ML estimates for possibly hypothetical materials (not simulated directly).

Calculations on orthorhombic Sc<sub>2</sub>Te<sub>3</sub>(001) on a trigonal SiO<sub>2</sub>(10-10) substrate with ML-r2SCAN+rVV10 with HSE06 band edges yield a valence offset (film less substrate) of 4.47 eV.